Estimates from a network trained on simulations for known or invented materials:

According to ML-r2SCAN shifted to the HSE06 gap, NaKCdF4 [I4mm, no. 107] has an ordinary index no at 589 nm (E ⊥ c) of 1.43.